At the ML-DFT (r2SCAN) level, orthorhombic Al4Fe42Ni7Mo3 in Cmmm, no. 65 shows a predicted energy gap of 0.00 eV.

At the ML-DFT (r2SCAN) level, amorphous Fe46Co31Si18Ti5 (remark: a learned potential made the glass) shows a density of 7.27 g/cc.

At the ML-r2SCAN with HSE06's shift level, melt-quenched amorphous silicon lutetium phosphorus boron oxynitride (Lu/(Si+Lu+P+B) = 0.27, P/(Si+Lu+P+B) = 0.08, B/(Si+Lu+P+B) = 0.07, N/(N+O) = 0.29) (remark: a learned potential made the glass; this method failed a lab check) shows a predicted optical band gap (Tauc) of 5.13 eV.

According to an ML model of the study of adsorption in HSE06+D4 (starting from r2SCAN's structures), the (111) surface of fluorite-type germanium dioxide has a F adsorption energy (HSE06+D4) of 1.92 eV.

At the ML-DFT (r2SCAN) level, the a-Al2O3/PdMg interface (remark: a learned potential made the glass; this method failed a lab check) shows an effective metal work function of 3.66 eV.

At the ML-r2SCAN, quasi-harmonic to first order level, orthorhombic BaMg15O16 in Cmmm, no. 65 shows a mean linear thermal expansion coefficient at 300 K from r2SCAN of 12.6 ×10⁻⁶ K⁻¹.

At the ML-DFT (r2SCAN) level, the (10-12) surface of trigonal Rh3Sn2 in P-3m1, no. 164 shows a specific surface energy of 1.37 J/m2.

According to ML-r2SCAN+rVV10 with HSE06 band edges, the KBr (110)/ScAlO3 (001) heterojunction has an E_v(KBr) - E_v(ScAlO3) of -0.29 eV.

According to ML-DFT (r2SCAN), monoclinic TiMo5Ga2 in P2_1/m, no. 11 has a free-carrier plasma frequency of 2.71 eV.

According to ML-r2SCAN with hybrid band edges, a-Hf0.8In0.2O1.9 on a monolayer MoTe2 substrate (remark: a learned potential made the glass; this method failed a lab check) has an E_c(Hf0.8In0.2O1.9) - E_c(MoTe2) of 1.10 eV.

At the ML-DFT (r2SCAN) level, orthorhombic HfInAl in Pnma, no. 62 shows an intrinsic resistivity at 300 K of 29.2 μΩ·cm.

According to ML-r2SCAN+rVV10, orthorhombic ZnInGa2As3Te in Cmc2_1, no. 36 has a modulus of elasticity in shear of 34.2 GPa.